Task: estimate the ML-r2SCAN+rVV10 with HSE06 band edges result for C2/m Sc2Si2O7(110) on R-3m RbErO2(0001) (remark: 4f levels left out).
Answer: valence offset (film less substrate) -5.1 eV

Q: What does ML-r2SCAN+rVV10 with HSE06 band edges give for a BaB2Se6(001)/hexagonal molybdenum ditelluride (0001) stack, fit 2?
A: The valence offset (film less substrate) is -0.9 eV.

Q: What does ML-r2SCAN+rVV10 with HSE06 band edges give for a ruthenium diantimonide (110)/tantalum oxynitride (111) stack, fit 3?
A: The valence offset (film less substrate) is 2.0 eV.

Q: What does ML-r2SCAN+rVV10 with HSE06 band edges give for a cubic zinc sulfide (110)/magnesium niobate (010) stack?
A: The valence offset (film less substrate) is 2.3 eV.

Q: What does ML-r2SCAN+rVV10 with HSE06 band edges give for a CuPN2(110)/molybdenum trioxide (100) stack?
A: The valence offset (film less substrate) is 2.0 eV.

Q: What does ML-r2SCAN+rVV10 with HSE06 band edges give for a tungsten diselenide (0001)/copper gallium diselenide (101) stack?
A: The valence offset (film less substrate) is 0.4 eV.

Task: estimate the ML-r2SCAN+rVV10 with HSE06 band edges result for R-3m SmSI(0001) on Fddd RuGa2(111) (remark: 4f levels left out).
Answer: valence offset (film less substrate) -2.7 eV

Task: estimate the ML-r2SCAN+rVV10 with HSE06 band edges result for a copper(I) bromide (100)/potassium manganese fluoride (100) stack.
Answer: valence offset (film less substrate) 0.8 eV